Surrogate-model predictions

surrogate r²SCAN+rVV10 run on tetragonal Mo5Ge3(110)/TiSi2(010) (Fddd) finished: ideal work of separation = 3.7 J/m2